## ReAl2Sn [#14]
ML-r2SCAN results
estimated band gap: 0.3 eV

## P63/mmc MgMoN2(10-12) on I4/mmm K2MgH4(001)
ML-r²SCAN+rVV10 with HSE06 band edges results
barrier height for holes going from MgMoN2 to K2MgH4: 2.3 eV

## amorphous 62La2O3-32Al2O3-6Sc2O3 (mol%)
ML-r2SCAN results
remark: a learned potential made the glass
low-frequency dielectric constant: 20

## Rb4OCl2 [I4/mmm]
ML-r²SCAN+rVV10 results
m_h: 1.5 m_0

## CuAu (101) deposited on PbWO4 (001)
ML-r²SCAN+rVV10 results
remark: this method failed a lab check
separation work: 0.6 J m⁻²

## F-43m CdTe(111)B on F-43m GaP(110)
ML-r²SCAN+rVV10 with HSE06 band edges results
barrier height for holes going from CdTe to GaP: 0.1 eV

## Ni (100)/1L-SnO junction
ML-r²SCAN+rVV10 with HSE06 band edges results
remark: this method failed a lab check
Schottky barrier height for electrons: 1.9 eV

## CuGaS2 (101) with a CoF2 (100) overlayer
ML-r²SCAN+rVV10 with HSE06 band edges results
barrier height for holes going from CoF2 to CuGaS2: -2.0 eV